A fitted model's guesses for possibly hypothetical materials

| Crystal | Method | Remark | Result |
|---|---|---|---|
| Ti0.45Sc0.32Al0.23OxNy glass (N/(N+O) = 0.29) | ML-r2SCAN meta-GGA | a learned potential made the glass | predicted gap with tail states 2.4 eV |
| amorphous Se65La35 oxide | ML-r2SCAN meta-GGA | a learned potential made the glass | predicted gap with tail states 3.4 eV |
| Sb6Te94 glass | ML-HSE06 hybrid DFT | a learned potential made the glass | predicted gap without tail states 1.1 eV |
| Ga0.58Y0.42O1.5 glass | ML-HSE06 hybrid DFT | a learned potential made the glass | predicted gap with tail states 4.6 eV |
| Ta0.6Y0.4OxNy glass (N/(N+O) = 0.21) | ML-r2SCAN meta-GGA | a learned potential made the glass | predicted gap with tail states 3.0 eV |
| Si0.41Y0.36Mg0.23O1.59 glass | ML-r2SCAN meta-GGA | a learned potential made the glass | predicted gap with tail states 4.5 eV |
| amorphous Sb90Ta10 oxide | ML-HSE06 hybrid DFT | a learned potential made the glass | predicted gap with tail states 3.5 eV |
| Si0.37Sc0.36La0.18Y0.09OxNy glass (N/(N+O) = 0.3) | ML-r2SCAN meta-GGA | a learned potential made the glass | predicted gap with tail states 3.1 eV |
| Si0.79Ta0.13Mg0.08O1.985 glass | ML-HSE06 hybrid DFT | a learned potential made the glass | predicted gap with tail states 5.1 eV |
| amorphous Ge47Mg8As45 | ML-r2SCAN+D3 | a learned potential made the glass | predicted gap without tail states 1.5 eV |
| amorphous Co85Si11Ta4 oxide | ML-HSE06 hybrid DFT | a learned potential made the glass | predicted gap with tail states 3.9 eV |
| amorphous Si85Ti15 oxide | ML-HSE06 hybrid DFT | a learned potential made the glass | predicted gap with tail states 5.3 eV |